Q: What does an ML model of a learned potential give for glassy 24.2Al2O3–38.5SiO2–37.3MgO (mol%)?
A: The density is 2.67 g/cm³.

Task: estimate the ML model of a learned potential result for glassy 35.7Y2O3–45SiO2–19.4Al2O3 (mol%).
Answer: density 3.91 g/cm³

Q: What does an ML model of a learned potential give for glassy La0.54Si0.38Ta0.08O0.885N0.59?
A: The density is 5.47 g/cm³.

Q: What does an ML model of a learned potential give for glassy La0.49Si0.38Al0.13O1.048N0.428?
A: The density is 4.84 g/cm³.

Q: What does an ML model of a learned potential give for glassy As47Ge3Te47S3?
A: The density is 5.20 g/cm³.

Q: What does an ML model of a learned potential give for glassy As17Ge18Si14Se51?
A: The density is 3.93 g/cm³.

Task: estimate the ML model of a learned potential result for glassy 91.9SiO2–8.1La2O3 (mol%).
Answer: density 2.80 g/cm³

Q: What does an ML model of a learned potential give for glassy Ge32As40S28?
A: The density is 4.07 g/cm³.

Task: estimate the ML model of a learned potential result for amorphous Al64Si36 oxynitride with 11% N.
Answer: density 2.73 g/cm³

Q: What does an ML model of a learned potential give for amorphous Sr42Al30Si28 oxide?
A: The density is 3.48 g/cm³.

Task: estimate the ML model of a learned potential result for glassy 60.4SrO–29.7SiO2–9.9Y2O3 (mol%).
Answer: density 4.14 g/cm³

Task: estimate the ML model of a learned potential result for glassy 57Ga2O3–43Y2O3 (mol%).
Answer: density 4.67 g/cm³

Q: What does an ML model of a learned potential give for glassy As33Sb12Se42Te13?
A: The density is 4.75 g/cm³.

Q: What does an ML model of a learned potential give for glassy Si0.55Al0.45O1.269N0.337?
A: The density is 2.67 g/cm³.

Task: estimate the ML model of a learned potential result for amorphous Y61Si39 oxynitride with 14% N.
Answer: density 4.32 g/cm³

Q: What does an ML model of a learned potential give for amorphous As81Ta16Sr3 oxynitride with 34% N?
A: The density is 4.84 g/cm³.

Task: estimate the ML model of a learned potential result for glassy Ge47Si13S6Se34.
Answer: density 4.17 g/cm³

Task: estimate the ML model of a learned potential result for glassy 63Al2O3–29La2O3–8Ta2O5 (mol%).
Answer: density 4.66 g/cm³

Task: estimate the ML model of a learned potential result for glassy 62.1SiO2–29La2O3–9Al2O3 (mol%).
Answer: density 4.27 g/cm³

Task: estimate the ML model of a learned potential result for glassy 75SiO2–25Al2O3 (mol%).
Answer: density 2.39 g/cm³

Q: What does an ML model of a learned potential give for glassy Si0.54Mg0.46O1.082N0.305?
A: The density is 2.73 g/cm³.

Q: What does an ML model of a learned potential give for amorphous As58Mg42 oxynitride with 36% N?
A: The density is 3.77 g/cm³.

Q: What does an ML model of a learned potential give for glassy Ge22Ta16As13Te30Se19?
A: The density is 5.29 g/cm³.

Task: estimate the ML model of a learned potential result for amorphous Sb13Na6S81.
Answer: density 2.80 g/cm³